Surrogate-model predictions

## Fm-3m HfB12(110) on a Cmc21 Si2N2O(110) substrate
ML-estimated r2SCAN+rVV10 results
remark: this method failed a lab check: work of separation
W_sep: 2.79 J/m^2

## Im-3m Mo(100) on an I-42m Cu2HgSiTe4(103) substrate
ML-estimated r2SCAN+rVV10 results
remark: this method failed a lab check: work of separation
W_sep: 3.33 J/m^2

## Pm-3m TiTc(110) on a Pbcn FeAl3Si2(110) substrate
ML-estimated r2SCAN+rVV10 results
W_sep: 4 J/m^2

## Cmcm ZrGe2(010) on Fm-3m HoN(100)
ML-estimated r2SCAN+rVV10 results
remark: this method failed a lab check: work of separation
W_sep: 1.81 J/m^2